# Surrogate-model predictions for known or invented materials

Co3Pt4 [I4/mmm] by ML-r²SCAN => plasma frequency 6.38 eV
Sr9Ca7ZrPdPtO22 [P-1] by ML-r²SCAN => bulk modulus 108 GPa
CaCuHf(0 1 3) slab [Pnma] by ML-r²SCAN => work function 3.14 eV
K0.5Na0.5Nb0.5Sb0.5O3/NaTaO3 interface, coherently strained to (001)-oriented K0.5Na0.5Nb0.5Sb0.5O3 by an ML model of a dielectric-dependent hybrid+SOC (remark: this method failed a lab check) => electron barrier from the first layer into the second -0.35 eV
ordered Ga0.75Al0.25Sb [P-43m], Si(Ga) defect by ML-r2SCAN+rVV10 with HSE06 band edges (remark: further charges may be stable) => transition level above valence band (0/-1) 1.15 eV
La3N4H3 [R3m] by ML-r²SCAN => electronic permittivity by r2SCAN 6.18
monolayer WSSe (Se side down) supported on Cu(111) by ML-r2SCAN+rVV10 => unrelaxed work of separation 0.73 J/m²
NaBaB5O9 [P-1] by ML-HSE06 with spin-orbit coupling => predicted band gap 6.89 eV
Sr4NF5 [Immm] by ML-r²SCAN => hole mass 3.3 m_e
two-layer NaHfPO3F(OH) slab by ML-r2SCAN+rVV10 (remark: this method failed a lab check) => work of separation 0.535 J/m²
SrGe–H-terminated diamond(110) interface by ML-r²SCAN => interface energy -0.33 J/m²
GaAu6Cu5 [P-4m2] by ML-r²SCAN => shear modulus 26.4 GPa